Estimates, from a fitted model

Columns: ML-estimated highest zone-centre phonon frequency [cm-1]; ML-estimated total thermal conductivity [W/(m K)]; ML-estimated Debye temperature [K]; ML-estimated average atomic volume [Å³/atom]; ML-estimated bulk modulus [GPa]
Gd₂Al₀.₉Fe₀.₁CoO₆ is 730 3.83 510 10.7 200
Na₃Al₃RuSe₈ is 410 1.06 190 25 25
Na₂Ir₀.₇₆Ru₀.₂₄O₃ is 640 3.16 340 11.6 90
LiHoMo₃O₈ (P3m1, No. 156) is 850 4.20 470 11.4 150
PrMoN₃ is 840 6.4 430 12.7 160
CaO₄Rb₂Si is 930 1.42 340 16.9 58
Co₀.₃Mn₀.₇Cr₂O₄ is 690 6.8 560 10.6 200
Li₃V₅O₁₄ is 1000 2.66 430 12.0 48